Estimates from a network trained on simulations for possibly hypothetical materials (not simulated directly):

ML-r²SCAN run on Y2SeS2 (Immm, orthorhombic) finished: mean κ_lat at 300 K with no phonon–isotope scattering (r2SCAN phonon BTE) = 8 W/m-K
ML-r²SCAN run on K4Rb3O2I3 (Immm, orthorhombic), at 300 K finished: lattice thermal conductivity κ_pure of isotopically pure material = 0.5 W/m-K
ML-r²SCAN run on ordered CaTe0.25Se0.75 (R3m, rhombohedral), temperature: 300 finished: mean κ_lat at 300 K with no phonon–isotope scattering (r2SCAN phonon BTE) = 2.9 W/m-K
ML-r²SCAN run on SnWBaN4 (P63, hexagonal), temperature: 300 finished: mean κ_lat at 300 K with no phonon–isotope scattering (r2SCAN phonon BTE) = 1.1 W/m-K
ML-r2SCAN+U run on MnFeCrO4 (P4122), at 300 K finished: lattice thermal conductivity κ_pure of isotopically pure material = 17 W/m-K
ML-r²SCAN run on GaNi2Ti2Sb (I-42d, tetragonal), at 300 K finished: lattice thermal conductivity κ_pure of isotopically pure material = 14 W/m-K
ML-r2SCAN+U run on RuHgNa2O4 (Pc, monoclinic), at 300 K finished: lattice thermal conductivity κ_pure of isotopically pure material = 1.4 W/m-K
ML-r²SCAN run on Mg20Ag3Lu6Li3S32 (R32, rhombohedral), temperature: 300 finished: mean κ_lat at 300 K with no phonon–isotope scattering (r2SCAN phonon BTE) = 1.3 W/m-K
ML-r²SCAN run on Al2Ge2O7 (P-1, triclinic), at 300 K finished: lattice thermal conductivity κ_pure of isotopically pure material = 17 W/m-K
ML-r²SCAN run on ordered Ba0.5Ca0.5F2 (Cmc21, orthorhombic), at 300 K finished: lattice thermal conductivity κ_pure of isotopically pure material = 1.3 W/m-K
ML-r2SCAN+rVV10 run on Bi2Ca3Sr3Ba6S15 (Cc, monoclinic), at 300 K finished: lattice thermal conductivity κ_pure of isotopically pure material = 1.3 W/m-K
ML-r2SCAN+rVV10 run on Bi2NiO4 (P21/c), at 300 K finished: lattice thermal conductivity κ_pure of isotopically pure material = 2.0 W/m-K
ML-r²SCAN run on La6SeS2O6 (Pm, monoclinic), temperature: 300 finished: mean κ_lat at 300 K with no phonon–isotope scattering (r2SCAN phonon BTE) = 4 W/m-K
ML-r2SCAN+rVV10 run on Zn3Ba2Se5 (Pca21, orthorhombic), at 300 K finished: lattice thermal conductivity κ_pure of isotopically pure material = 0.9 W/m-K
ML-r²SCAN run on Sr3ZnO4 (Cmmm), at 300 K finished: lattice thermal conductivity κ_pure of isotopically pure material = 1.8 W/m-K
ML-r2SCAN+rVV10 run on ordered Zn0.125Cd0.875Se (F-43m, cubic) finished: mean κ_lat at 300 K with no phonon–isotope scattering (r2SCAN phonon BTE) = 5 W/m-K
ML-r²SCAN run on CaMgS2 (P3m1, trigonal), at 300 K finished: lattice thermal conductivity κ_pure of isotopically pure material = 14 W/m-K
ML-r²SCAN run on NaYO2 (sodium yttrium oxide) (P21/c, monoclinic), at 300 K finished: lattice thermal conductivity κ_pure of isotopically pure material = 6 W/m-K
ML-r2SCAN+rVV10 run on Sr6TeSe2S3 (C2/m), at 300 K finished: lattice thermal conductivity κ_pure of isotopically pure material = 5 W/m-K
ML-r2SCAN+U run on MnHg2Si2O7 (P-421m, tetragonal), at 300 K finished: lattice thermal conductivity κ_pure of isotopically pure material = 1.3 W/m-K
ML-r²SCAN run on Na3MoO7P (C2/m, monoclinic), at 300 K finished: lattice thermal conductivity κ_pure of isotopically pure material = 1.2 W/m-K
ML-r2SCAN+rVV10 run on LaF3 (P63/m), at 300 K finished: lattice thermal conductivity κ_pure of isotopically pure material = 5 W/m-K
ML-r²SCAN run on Y15GdO24 (C2, monoclinic), temperature: 300 finished: mean κ_lat at 300 K with no phonon–isotope scattering (r2SCAN phonon BTE) = 12 W/m-K
ML-r²SCAN run on CdCa2Rb3F9 (P-1, triclinic), at 300 K finished: lattice thermal conductivity κ_pure of isotopically pure material = 0.9 W/m-K
ML-r²SCAN run on NdCsO2 (I41/amd, tetragonal), at 300 K finished: lattice thermal conductivity κ_pure of isotopically pure material = 4 W/m-K
ML-r²SCAN run on InZnSN (P3m1, trigonal), temperature: 300 finished: mean κ_lat at 300 K with no phonon–isotope scattering (r2SCAN phonon BTE) = 26 W/m-K
ML-r2SCAN+U run on Sc3LaO6 (Pc, monoclinic), at 300 K finished: lattice thermal conductivity κ_pure of isotopically pure material = 2.9 W/m-K
ML-r2SCAN+rVV10 run on GaNaCs2As2 (Ibam, orthorhombic) finished: mean κ_lat at 300 K with no phonon–isotope scattering (r2SCAN phonon BTE) = 1.5 W/m-K
ML-r2SCAN+rVV10 run on TcTaS4 (Pmma, orthorhombic), temperature: 300 finished: mean κ_lat at 300 K with no phonon–isotope scattering (r2SCAN phonon BTE) = 47 W/m-K
ML-r²SCAN run on W6MgO12 (P63, hexagonal), at 300 K finished: lattice thermal conductivity κ_pure of isotopically pure material = 13 W/m-K
ML-r²SCAN run on TaCuF8 (Immm, orthorhombic) finished: mean κ_lat at 300 K with no phonon–isotope scattering (r2SCAN phonon BTE) = 1.5 W/m-K
ML-r²SCAN run on Cr7Tm24YO48 (R-3, rhombohedral) finished: mean κ_lat at 300 K with no phonon–isotope scattering (r2SCAN phonon BTE) = 8 W/m-K